These calculated values have been blurred a little, so none is exact

bixbyite In2O3, diffusing Mo interstitials in the +3 charge state, unpaired electrons: 3
functional: approximate r2SCAN
remark: At the lowest form or the saddle a carrier is only weakly bound, and spreads over much of the supercell
migration barrier (in all three dimensions): 2.2 eV

monoclinic HfO2, extra, interstitial H atom
functional: approximate HSE06
E(+1/-1) − E_VBM: 4.01 eV

4H-SiC (P63mc), As_Si-N_i pair
functional: approximate HSE06
ε(+1/0) − E_V: 1.48 eV

hexagonal GaN, calcium substituting for gallium paired with an extra, interstitial fluorine atom
functional: approximate HSE06
remark: Ca_Ga–F_i(0) can rearrange into a lower defect; Ca_Ga–F_i can rearrange into a lower defect
transition level for 0/-1 relative to the VBM: 0.96 eV

β-Ga2O3, interstitial Ga atom next to substitutional C on the O site
functional: approximate HSE06
binding energy of the complex formed via C_O(0) + Ga_i(+1) → C_O–Ga_i(+1): 3.54 eV

wurtzite BeO (P63mc), vacancy left by a missing Be atom paired with B on the Be sublattice at nearest-neighbour distance
functional: approximate HSE06
equilibrium binding energy at mid-gap: 1.57 eV

monoclinic ZrO2, substitutional Al on the Zr site adjacent to Mg at a site normally held by Zr
functional: approximate HSE06
remark: the host may rearrange around Al_Zr–Mg_Zr(-1)
(-1/-3) level measured from the valence band maximum: 1.81 eV

HfZrO4 (Pc), C in place of one O atom next to F replacing an O atom, an ordered alloy
functional: approximate HSE06
energy gain upon C_O(0) + F_O(+1) → C_O–F_O(+1): 0.09 eV

alpha-quartz SiO2 (P3221), Hf-on-Si substitution in the first coordination shell of one K atom in an interstitial position
functional: approximate HSE06
remark: the host may rearrange around Hf_Si–K_i(-1)
transition level below conduction band (+1/-1): 1.4 eV

α-Al2O3 (R-3c), Cl_O-Hf_Al complex
functional: approximate HSE06
remark: Cl_O–Hf_Al(0) has rearranged away from the named sites; the host may rearrange around Cl_O–Hf_Al(0); the host may rearrange around Cl_O–Hf_Al(-2)
thermodynamic charge transition level (0/-2) from the valence band: 7.85 eV